A fitted model's guesses

MnRuIrGa (space group F$\bar{4}$3m) | ML-r²SCAN | energy of formation -0.43 eV per atom
Sc$_3$BSe$_6$ (space group P1) | ML-r²SCAN+rVV10 | energy of formation -1.46 eV per atom
Sr$_2$Sn (space group Cmce) | ML-r²SCAN | energy of formation -0.70 eV per atom
La$_6$Ag$_5$Al (space group Cmmm) | ML-r²SCAN | energy of formation -0.28 eV per atom
C$_{11}$H$_{10}$Br$_2$O (space group Cc) | ML-r²SCAN+rVV10 | energy of formation -0.08 eV per atom
La3IrAu3 (space group C2/m) | ML-r²SCAN | energy of formation -0.86 eV per atom
La$_2$Y$_2$Mn$_3$In$_6$P$_{14}$ (space group P4mm) | ML-r²SCAN | energy of formation -0.70 eV per atom
BaTa4O8 (space group Cm) | ML-r²SCAN+rVV10 | energy of formation -2.98 eV per atom
Pt$_2$Cu$_3$ (space group C2/m) | ML-r²SCAN | energy of formation -0.14 eV per atom
Ga(PtO3)F (space group Pmmm) | ML-r²SCAN | energy of formation -1.45 eV per atom
Ni6V8Ge (space group R-3) | ML-r²SCAN | energy of formation -0.19 eV per atom
thallium(I) telluride (Tl$_2$Te) (space group Imm2) | ML-r²SCAN+rVV10 | energy of formation -0.29 eV per atom